Estimates, from a fitted model

For each compound: ML-estimated highest optical phonon frequency [cm-1]; ML-estimated shear modulus μ [GPa]; ML-estimated bulk modulus B [GPa]; ML-estimated heat of formation [eV/atom]
Ga2Mg3F12 | 645 49 78 -3.44
Hg2VHO5 | 1949 20 64 -1.32
ZnCrS4 | 463 27 52 -0.68
CuCoPS | 458 56 122 -0.45
Hf0.85Zr0.15Br4 | 279 6.7 11.4 -1.58
KLuTe2 | 151 19 31.1 -1.53
TiFeBi0.98Nd0.02PbO6 | 705 46 95 -1.97
Er2S2O | 474 48 104 -2.96
FeEu2F6 | 443 29 70 -3.61
Li3NbO8 | 873 35 58 -1.68
Ni4Rb2P4O15 | 1147 43 63 -2.18
SrMg2P2 | 317 42 55 -1.13
AgO6Mo6 | 673 59 150 -1.34
CaY2MgO5 | 678 79 134 -3.59
Na2Pr2Ti3O10 | 855 72 130 -3.26
HgGeN2 | 822 63 136 0.15
FeCu4Ge2S7 | 391 31 78 -0.46
HfLaSbS6 | 367 23 46.0 -1.38
CdIr0.2Sn0.8O3 | 716 62 176 -1.57
Ta0.3Ti0.7N | 590 180 306 -1.65
EuRbCl3 | 219 10 22.7 -2.57
CrPbSe3 | 259 23 49.3 -0.57
CrZnO2 | 625 59 142 -1.91
CdLiN2 | 931 46 78 0.03
In4Si13S4O12 (P-1) | 956 24 36.6 -1.61
CaO2 | 897 56 109 -2.26
La0.5Mn0.5Fe0.3Bi0.7O3.09 | 677 57 108 -2.20
Er2Zr2O7 | 786 90 171 -3.84
HoSrO3 | 642 59 117 -3.36
In0.56Ga0.44P | 365 41 77 -0.42
NbFeCa2O6 | 790 80 166 -2.90
MgWS4 (P2/c) | 470 23 55 -0.85